Compound & Space group & Functional & Remark & Result \\
\hline
LaCuO$_{3}$(10-14) on top of Ca$_{3}$V$_{2}$O$_{8}$(100), lattice match 2 & - & ML-r2SCAN+rVV10 & this method failed a lab check & work of separation 1.5 J/m² \\
Cr$_{10}$N$_{3}$ & P2/m & ML-DFT-r2SCAN & - & shear modulus 114 GPa \\
Ta(110) on top of PrAlO$_{3}$(01-12), lattice match 3 & - & ML-r2SCAN+rVV10 & this method failed a lab check & work of separation 2.0 J/m² \\
Pb(111) on CdF2(110) (fluorite structure) & - & ML-r2SCAN+rVV10 with HSE06 band edges & - & electron barrier 0.5 eV \\